Values estimated by a neural network for real and hypothetical materials (not simulated directly)

Hf₁₇Nb₇Co₁₄N₃₉ in Pmn2₁, No. 31; ML-evGW0; predicted band gap 0.48 eV
Cd₃CoSe₄ in P3m1, No. 156; ML-hybrid DFT (HSE06); predicted band gap 1.99 eV